Surrogate-model predictions for real and hypothetical materials (not first-principles results).

Calculations on LaIrZn₃ (I4mm, no. 107) with ML-r²SCAN yield a bulk modulus of 89 GPa.
With ML-r²SCAN+U, we obtain for K₂In₃Br₂F₆ (P2₁/c, no. 14) a bulk modulus of 23 GPa.
With ML-r²SCAN, we obtain for ZrMo₄Zn (P4/mmm, no. 123) a bulk modulus of 192 GPa.
With ML-r²SCAN, we obtain for LaAg₂Al₂ (P4/nmm, no. 129) a bulk modulus of 82 GPa.
Calculations on Mg2Hf (P-3m1) with ML-r²SCAN yield a bulk modulus of 55 GPa.
Calculations on Zr₇Sn₂C₆ (P3̄m1, no. 164) with ML-r²SCAN yield a bulk modulus of 164 GPa.
Calculations on ScPd₅Ni₂ (I4/mmm, no. 139) with ML-r²SCAN yield a bulk modulus of 167 GPa.
With ML-r²SCAN, we obtain for Gd₃ScTe (Pm3̄m, no. 221) a bulk modulus of 50 GPa.